Estimated by a model fitted to DFT

crystal  symmetry  case  theory  result
cubic Y2O3  -  Zn_Y–B_Y center  ML-HSE06  pairing energy (EF at midgap, energy released on pairing) 0.49 eV
zinc-blende InP  F-43m  Ga on In's site next to Ga on In's site  estimated HSE06  pairing energy ((Ga_In-Ga_In)⁰ from Ga_In⁰ + Ga_In⁰, energy released on pairing) -0.06 eV
4H-SiC  No. 186  complex formed by a vanadium dopant on a Si site and a Ga dopant on a C site  estimated HSE06  pairing energy (EF at the CBM, energy released on pairing) -0.29 eV
rutile TiO2  No. 136  Cl_i–Mg_Ti center  estimated HSE06  pairing energy (Fermi level at the host's own trapped hole's level, energy released on pairing) 0.69 eV
B4 ZnO  -  Si_O–Ag_Zn center  estimated HSE06  pairing energy ((Ag_Zn-Si_O)⁰ from Ag_Zn⁰ + Si_O⁰, energy released on pairing) 1.3 eV
monoclinic HfO2  No. 14  Si_Hf–P_Hf center  ML-estimated HSE06  pairing energy ((P_Hf-Si_Hf)⁻³ from P_Hf⁻¹ + Si_Hf⁻², energy released on pairing) 0.48 eV
alpha-Al2O3  R-3c  interstitial Cu next to interstitial Cu  surrogate HSE06  pairing energy (neutral pair from neutral constituents, energy released on pairing) 2.69 eV
zinc-blende SiGe  F-43m  Br on Ge's site next to a vacancy of Si, an ordered alloy  ML-estimated HSE06  pairing energy ((Br_Ge-V_Si)⁺¹ from Br_Ge⁺² + V_Si⁻¹, energy released on pairing) 2.97 eV
h-BN  No. 194  W_B–Si_N center  ML-estimated HSE06  pairing energy (EF at the CBM, energy released on pairing) 0.94 eV
monoclinic HfZrO4 (hafnium zirconium oxide)  No. 7  Sc_Hf–Na_Zr center, ordered alloy  estimated HSE06  pairing energy ((Na_Zr-Sc_Hf)⁺¹ from Na_Zr⁺¹ + Sc_Hf⁰, energy released on pairing) 0.86 eV
α-SnO  P4/nmm  Hf on Sn's site next to Zr on Sn's site  estimated HSE06  pairing energy ((Hf_Sn-Zr_Sn)⁰ from Hf_Sn⁰ + Zr_Sn⁰, energy released on pairing) 0.06 eV
w-AlN  -  O_N–Fe_Al center  ML-estimated HSE06  pairing energy ((Fe_Al-O_N)⁻² from Fe_Al⁻¹ + O_N⁻¹, energy released on pairing) 0.65 eV